Estimated by a model fitted to DFT

{"compound": "wurtzite GaN", "space_group": "P63mc", "system": "Ge on Ga's site next to Mn on Ga's site", "method": "ML-HSE06", "remark": "shallow levels aren't counted", "E_CBM - E(+1/0) [eV]": 2.03}
{"compound": "zinc-blende ZnS", "system": "interstitial F (Fᵢ) diffusion, +1 charge state", "method": "ML-predicted HSE06", "migration barrier [eV]": 1.69}